Estimates, from a fitted model

Columns: ML-estimated heat of formation [eV/atom]; ML-estimated heat conductivity [W/(m K)]; ML-estimated volume per atom [Å^3]; ML-estimated highest phonon frequency [cm⁻¹]; ML-estimated modulus of rigidity [GPa]
NO$_{3}$Rh is -0.43, 8.3, 11.58, 1200, 32.8
YF2 is -3.74, 10.0, 14.71, 400, 37.9
RbYSeS4 is -1.28, 1.20, 26.0, 450, 16.1
MnH2 (manganese dihydride) is -0.12, 13.4, 7.64, 1500, 45.2
intermetallic AlZn is -0.06, 142, 15.89, 240, 32.0
Rb$_{3}$WN$_{3}$ (rubidium tungsten nitride) is -0.52, 1.54, 22.5, 960, 13.6
BiP (bismuth phosphide) is -0.02, 7.7, 25.9, 280, 22.7
intermetallic HfAl$_{1.66}$Zn$_{1.34}$ is -0.46, 44.7, 16.56, 330, 76